* monolayer PtSe2 on TiN(100): ML-r2SCAN+rVV10 unrelaxed work of separation 1.02 J/m²
* Ca3BeON2 (space group P4/mmm, no. 123): ML-r2SCAN, quasi-harmonic to first order mean linear thermal expansion at 300 K by r2SCAN 11.7 10⁻⁶/K
* barium iron tantalate (Ba2FeTaO6) (space group P2_1/c, no. 14), oxygen diffusion via vacancies, ion charge: -2, path: the easiest: ML-HSE06 on a learned potential's paths migration barrier 0.80 eV
* BaSnO3/YLuO3 on SrTiO3(001): an ML model of a dielectric-dependent hybrid+SOC (remark: this method failed a lab check) hole barrier from the first layer into the second -1.23 eV